compound  functional  remark  threshold shift [V]
amorphous SiO2/HfO2 with a mixed-oxide dipole layer (50% Ra, 50% Sm)  ML-r²SCAN  a learned potential made the glass; this method failed a lab check; the HfO2 is largely crystalline  -0.83
amorphous SiO2/HfO2 with a mixed-oxide dipole layer (50% Li, 50% V)  ML-r²SCAN  a learned potential made the glass; this method failed a lab check; the HfO2 is largely crystalline  -0.72
amorphous SiO2/HfO2 with a mixed-oxide dipole layer (75% La, 25% Gd)  ML-r²SCAN  a learned potential made the glass; this method failed a lab check; the HfO2 is largely crystalline  -0.61
amorphous SiO2/HfO2 with a mixed-oxide dipole layer (50% Li, 50% Th)  ML-r²SCAN  a learned potential made the glass; this method failed a lab check; the HfO2 is largely crystalline  -0.70
amorphous SiO2/HfO2 with a mixed-oxide dipole layer (75% Ga, 25% C)  ML-r²SCAN  a learned potential made the glass; this method failed a lab check; the HfO2 is largely crystalline  0.05
amorphous SiO2/HfO2 with a mixed-oxide dipole layer (75% Nb, 25% Eu)  ML-r²SCAN  a learned potential made the glass; this method failed a lab check; the HfO2 is largely crystalline  -0.21
amorphous SiO2/HfO2 with a mixed-oxide dipole layer (75% Tl, 25% Sr)  ML-r²SCAN  a learned potential made the glass; this method failed a lab check; the HfO2 is largely crystalline  -1.18
amorphous SiO2/HfO2 with an oxide layer of 50% Gd and 50% W  ML-r²SCAN  a learned potential made the glass; this method failed a lab check; the HfO2 is largely crystalline  -0.25